Ga3Ru4Ta [No. 139] was studied in ML-r2SCAN+rVV10, where its reflectance (650 nm) equals 43 %.
ThNiGe [P63/mmc] was studied in ML-r²SCAN, where its reflectance (650 nm) equals 48 %.